Machine-learning estimates, not calculations

[ML-r2SCAN+rVV10] orthorhombic Ca2Si(100)/tetragonal LuPO4(110): work of separation = 0.7 J/m²
[ML-r2SCAN+rVV10] In(101) on Bi2O3(−101) (bismite structure) (remark: this method failed a lab check: a work of adhesion's change between two substrates): work of separation = 0.6 J/m²
[ML-r2SCAN+rVV10] orthorhombic YCuS2(100)/rhombohedral Ca2AsI(10-14): work of separation = 0.5 J/m²
[ML-r2SCAN+rVV10] cubic TbZn(100)/hexagonal Ti3Al(10-10): work of separation = 3.2 J/m²
[ML-r2SCAN+rVV10] Hf(0001) on Al-ended LiAlO2(101) (γ-LiAlO2 structure) (remark: this method failed a lab check: a work of adhesion's change between two substrates): work of separation = 2.4 J/m²
[ML-r2SCAN+rVV10] cubic ThTe(110)/orthorhombic CuTe(001): work of separation = 1.1 J/m²
[ML-r2SCAN+rVV10] Fm-3m Ac(111) on Fd-3m Si(111) (remark: this method failed a lab check: work of separation): work of separation = 3.1 J/m²
[ML-r2SCAN+rVV10] trigonal Cs2PtC2(10-10)/cubic RbAu(110): work of separation = 0.3 J/m²
[ML-r2SCAN+rVV10] hexagonal BaAg5(11-21)/monoclinic BiO2(100) (remark: this method failed a lab check: work of separation): work of separation = 1.7 J/m²
[ML-r2SCAN+rVV10] P4/nmm CuMnAs(001) on Pm-3n Nb3Au(111): work of separation = 3.6 J/m²
[ML-r2SCAN+rVV10] cubic ScAl3(111)/orthorhombic DyCl3(021) (remark: this method failed a lab check: work of separation): work of separation = 0.6 J/m²
[ML-r2SCAN+rVV10] tetragonal TiH2(112)/orthorhombic CaTi2O4(021): work of separation = 2.7 J/m²
[ML-r2SCAN+rVV10] monoclinic InNbO4(010)/hexagonal GaN(10-10): work of separation = 2.2 J/m²
[ML-r2SCAN+rVV10] cubic YB6(111)/hexagonal Hf(0001): work of separation = 3.8 J/m²
[ML-r2SCAN+rVV10] Pm-3m CoGa(110) on P41212 SiO2(100) (remark: this method failed a lab check: work of separation): work of separation = 2.1 J/m²
[ML-r2SCAN+rVV10] Na(110) on C(110) (diamond structure) (remark: this method failed its lab check): work of separation = 1.6 J/m²
[ML-r2SCAN+rVV10] hexagonal Er(10-10)/orthorhombic Ga(001): work of separation = 2.8 J/m²
[ML-r2SCAN+rVV10] Fm-3m ZrC(100) on Fd-3m ZrW2(100): work of separation = 3.7 J/m²
[ML-r2SCAN+rVV10] cubic LaZn(111)/tetragonal Ti5Si4(100): work of separation = 2.9 J/m²
[ML-r2SCAN+rVV10] orthorhombic Pd3B(001)/cubic K2S(110) (remark: this method failed a lab check: work of separation): work of separation = 1.2 J/m²
[ML-r2SCAN+rVV10] cubic LaNi2(100)/hexagonal MnAs(10-10): work of separation = 2.4 J/m²
[ML-r2SCAN+rVV10] orthorhombic Ba2ZnSb2(010)/tetragonal KAlF4(001): work of separation = 0.4 J/m²
[ML-r2SCAN+rVV10] monoclinic LiTa3O8(010)/hexagonal GaN(10-10): work of separation = 2.1 J/m²
[ML-r2SCAN+rVV10] hexagonal Ta2GaC(0001)/monoclinic CaAl4O7(100) (remark: this method failed a lab check: work of separation): work of separation = 2 J/m²
[ML-r2SCAN+rVV10] TaN(10-10) (P-6m2)/cubic MgS(100) (remark: this method failed a lab check: work of separation): work of separation = 0.4 J/m²
[ML-r2SCAN+rVV10] P42/mnm MoO2(100) on R-3 La4Ti3O12(0001) (remark: this method failed a lab check: work of separation): work of separation = 1 J/m²
[ML-r2SCAN+rVV10] orthorhombic ZrSi2(010)/hexagonal MoN(10-10): work of separation = 3.4 J/m²
[ML-r2SCAN+rVV10] Fm-3m Ni(100) on R-3m Pt2Te3(0001): work of separation = 2 J/m²
[ML-r2SCAN+rVV10] orthorhombic CdP2(100)/orthorhombic LaCrO3(001): work of separation = 1.1 J/m²
[ML-r2SCAN+rVV10] cubic ThTe(100)/cubic V3Sn(100): work of separation = 3.3 J/m²
[ML-r2SCAN+rVV10] hexagonal LiPd(10-10)/tetragonal MnF2(110) (remark: this method failed a lab check: work of separation): work of separation = 1.3 J/m²
[ML-r2SCAN+rVV10] hexagonal WC(10-11)/cubic ScAl3(111): work of separation = 3.6 J/m²